Crystal; Method; Valence offset (film less substrate) [eV]
CuI (110) (F-43m) with a Zn2V2O7 (021) (C2/m) overlayer; ML-r2SCAN+rVV10 with HSE06 band edges; -2.8
CaWO4 (001) (I4_1/a) with a Li3NbO4 (110) (I-43m) overlayer, lattice match 3; ML-r2SCAN+rVV10 with HSE06 band edges; 0.8
Fe2ZnPtS4 (100) (I-4) with a HfSe3 (001) (P2_1/m) overlayer; ML-r2SCAN+rVV10 with HSE06 band edges; 0.4
Pnma Sr2Ge(001) on Fm-3m NiO(100); ML-r2SCAN+rVV10 with HSE06 band edges; 2.3
Rb2CaH4 (001) (I4/mmm) with an AlAs (110) (F-43m) overlayer; ML-r2SCAN+rVV10 with HSE06 band edges; 0.2
I-4 ZnIn2Te4(100) on P-3m1 MgBe2N2(10-11); ML-r2SCAN+rVV10 with HSE06 band edges; -0.5
TiO2 (100) (P4_2/mnm) with a CsAu (110) (Pm-3m) overlayer; ML-r2SCAN+rVV10 with HSE06 band edges; 3.0
Si (110) (Fd-3m) with a RbCaF3 (110) (Pm-3m) overlayer; ML-r2SCAN+rVV10 with HSE06 band edges; -6.1
XeIF7 (112) (I4/m) with a ZrCoBi (110) (F-43m) overlayer; ML-r2SCAN+rVV10 with HSE06 band edges; 2.5
P21/c As2S3(010) on F-43m ScPtSb(110); ML-r2SCAN+rVV10 with HSE06 band edges; -1.8
C2/m As2Te3(100) on I41/a BaMoO4(001); ML-r2SCAN+rVV10 with HSE06 band edges; 3.1
P4mm BaTiO3(210) on Cmcm BaPdS2(110); ML-r2SCAN+rVV10 with HSE06 band edges; -1.9
AcOCl (001) (P4/nmm) with a SiSe2 (010) (Ibam) overlayer; ML-r2SCAN+rVV10 with HSE06 band edges; 1.1
Pnma YScO3(100) on I-42d ZnGeP2(100); ML-r2SCAN+rVV10 with HSE06 band edges; -2.8
BN (0001) (P6_3/mmc) with a MgV2O6 (10-1) (C2/m) overlayer; ML-r2SCAN+rVV10 with HSE06 band edges; -2.2
I4/mmm Ba3In2O6(001) on F-43m BeTe(100); ML-r2SCAN+rVV10 with HSE06 band edges; -2.1